Surrogate-model predictions

| crystal | theory | remark | ideal work of separation [J/m²] |
|---|---|---|---|
| BaHI (001)/Ca$_4$Bi$_2$O (001) junction | ML-r2SCAN+rVV10 | - | 0.46 |
| CuPd(110) on NiSi(011) (MnP structure) | ML-r2SCAN+rVV10 | this method has passed no lab check, and failed one on pairs that react | 3.56 |
| Pm-3n V3Ge(100) on Immm LiC(101) | ML-r2SCAN+rVV10 | this method failed a lab check: work of separation | 1.69 |
| Pm-3m HoTl(111) on Fddd RuGa2(001) | ML-r2SCAN+rVV10 | this method failed a lab check: work of separation | 2.46 |
| Pb (100)/TmTl (100) junction | ML-r2SCAN+rVV10 | - | 1.86 |
| LaInO$_3$ (010) (orthorhombic perovskite structure)–Au (111) interface | ML-r2SCAN+rVV10 | this method failed a lab check: a work of adhesion's change between two substrates | 1.47 |
| HfH$_2$ (112)/LaScO$_3$ (001) junction | ML-r2SCAN+rVV10 | this method failed a lab check: work of separation | 2.35 |
| IrGe (001)/NbP (001) junction | ML-r2SCAN+rVV10 | - | 3.79 |
| P-4m2 HgCdTe2(112) [zincblende (110)] on P6/mmm Li3N(11-20) | ML-r2SCAN+rVV10 | - | 1.38 |
| Fe$_2$B (101)/BaSnO$_3$ (100) junction | ML-r2SCAN+rVV10 | this method failed a lab check: work of separation | 1.8 |
| MgCl$_2$ (0001)/Li$_2$CeP$_2$ (0001) junction | ML-r2SCAN+rVV10 | - | 0.22 |
| Pm-3m HfRu(100) on I-42m Cu2ZnSiTe4(001) | ML-r2SCAN+rVV10 | this method failed a lab check: work of separation | 2.39 |
| CuSe$_2$ (101)/Rb$_2$Te (110) junction | ML-r2SCAN+rVV10 | this method failed a lab check: work of separation | 0.5 |
| InAs (100)/Ca$_4$P$_2$O (001) junction | ML-r2SCAN+rVV10 | - | 0.97 |
| NbAs (001)/cubic BN (100) junction | ML-r2SCAN+rVV10 | this method failed a lab check: work of separation | 4 |
| Ba$_2$BiSbO$_6$ (11$\bar{2}$0)/Te (10$\bar{1}$0) junction | ML-r2SCAN+rVV10 | - | 0.35 |
| LiAlO$_2$ (100) (γ-LiAlO2 structure)–Pt$_3$Sn (111) interface | ML-r2SCAN+rVV10 | this method failed a lab check: a work of adhesion's change between two substrates | 0.68 |
| Y$_4$C$_5$ (010)/β-MoTe$_2$ (001) junction | ML-r2SCAN+rVV10 | - | 1.58 |
| Cd(0001) on ZrN(001) (rock salt structure) | ML-r2SCAN+rVV10 | this method has passed no lab check, and failed one on pairs that react | 1.34 |
| WP$_2$ (021)/MgTe (10$\bar{1}$0) junction | ML-r2SCAN+rVV10 | this method failed a lab check: work of separation | 0.81 |
| TaNi$_3$ (001)/Ca$_3$VN$_3$ (001) junction | ML-r2SCAN+rVV10 | this method failed a lab check: work of separation | 2.46 |
| Mo-terminated Mo$_2$B (001) (CuAl2 structure)–La (001) interface | ML-r2SCAN+rVV10 | this method has passed no lab check, and failed one on pairs that react | 2.9 |
| ZrMo$_2$O$_8$ (001)/Ca$_3$WO$_6$ (10$\bar{1}$) junction | ML-r2SCAN+rVV10 | - | 1.46 |
| BaCO$_3$ (101)/CaCN$_2$ (01$\bar{1}$2) junction | ML-r2SCAN+rVV10 | - | 0.58 |